Within ML-r2SCAN meta-GGA, CrRu2Zn2 (space group Cmcm) is found to have a bulk modulus of 177 GPa.

Within an ML model of a learned potential, a-Ga0.07Ge0.39Se0.08S0.46 is found to have a density (d) of 3.66 g/cm^3.

Hf2ZnO (space group Cmcm) was studied in ML-r2SCAN meta-GGA, where its electron-phonon resistivity at 300 K equals 58 μΩ cm.

Within ML-r2SCAN meta-GGA, Sc2AlZn7Pt43W14 (space group R3) is found to have an estimated Eg of 0.00 eV.

Within ML-r2SCAN meta-GGA, the Rb2Be3SiTe5Se4 (001) surface (space group P-1) (from the bulk band edges) is found to have an E_vac − E_VBM of 4.50 eV.

the 1L-α-In2Se3 (octahedral indium down)/1T-TaS2 interface was studied in ML-r2SCAN+rVV10 with HSE06 band edges (remark: this method failed a lab check), where its Schottky barrier Φn equals 0.01 eV.

Zn2V2O7 (space group I-43m) was studied in ML-HSE06 hybrid DFT, where its ΔEf equals -2.08 eV per atom.

calcium hydride (011) (Pnma) with a Co2FeAl(110) (Fm-3m) overlayer was studied in ML-r2SCAN+rVV10 with HSE06 band edges (remark: this method failed a lab check), where its Schottky barrier Φn equals 1.18 eV.

Within ML-r2SCAN+rVV10, Rb4Mn3Cd3S8 (space group P21) is found to have a direction-averaged phonon thermal conductivity of the isotopically pure crystal at 300 K from the Boltzmann transport equation with r2SCAN of 0.73 W/mK.

Fe2AgO5 (space group Pnma) was studied in ML-r2SCAN meta-GGA, where its bulk modulus equals 125 GPa.

LiMnAg5Pd9 (space group Pmm2) was studied in ML-r2SCAN meta-GGA, where its G equals 43.3 GPa.

Within ML-r2SCAN+rVV10, Tl2ThSe3 (space group P21/m) is found to have a mh* of 0.57 m₀.

Within ML-r2SCAN meta-GGA, Pt5RuPb3 (space group P63/mcm) is found to have an estimated Eg of 0.00 eV.

Within ML-r2SCAN meta-GGA, the VP12MnZn2 (114) surface (space group P4/mmm) is found to have an electron work function of 4.96 eV.

Tl2SbSe3 (space group C2/m) was studied in ML-r2SCAN+rVV10, where its ΔEf equals -0.38 eV per atom.

HfIr3 in contact with In2AsP(001) was studied in ML-r2SCAN meta-GGA, where its interfacial energy equals 0.63 J/m2.

ZnAu (space group Pm-3m) was studied in ML-r2SCAN meta-GGA, where its electron-phonon resistivity at 300 K equals 8.6 μΩ cm.

Within ML-r2SCAN meta-GGA, NbPd12Al3 (space group P4/mmm) is found to have an estimated Eg of 0.00 eV.

Within ML-r2SCAN with HSE06's shift, a-Ga0.33Te0.44Se0.23 (remark: a learned potential made the glass; this method failed a lab check) is found to have an estimated optical band gap (Tauc) of 0.98 eV.

Rb3SrMg2F9 (space group P-3m1) was studied in ML-r2SCAN meta-GGA, where its low-frequency dielectric constant equals 7.2.

Within ML-r2SCAN meta-GGA, Bi2(SeO4)3 (space group C2/c) is found to have a mean linear CTE at 300 K of 11.7 ppm/K.

CaSnO3/BaSn0.5Ge0.5O3 on SrHfO3(001) was studied in an ML model of a dielectric-dependent hybrid with spin–orbit coupling (remark: this method failed a lab check), where its valence band lineup (first layer measured from the second layer) equals -0.60 eV.

Within ML-RPBE, the (011) surface of Zn3(PO4)2 (space group P21/c) is found to have a RPBE adsorption energy of H of 1.20 eV.

Within ML-r2SCAN meta-GGA, Sn2Bi2IrPbO12 (space group Pbcn) is found to have a mh* of 2.34 m₀.